| crystal | space group | theory | result |
|---|---|---|---|
| Ta5Mo4Pd | P4/mmm, no. 123 | ML-DFT (r2SCAN) | elastic constant C12 169 GPa |
| Sr6N5Te | C2/m, no. 12 | ML-DFT (r2SCAN) | bare Drude plasma energy 1.2 eV |
| YBi2O4 | I4_1/a, no. 88 | ML-DFT (r2SCAN) | vibrational free energy at 200 K 29 meV atom⁻¹ |
| K3Ti2BiO10 | P-1, no. 2 | ML-DFT (r2SCAN) | estimated SOC-corrected minimum direct gap 2.4 eV |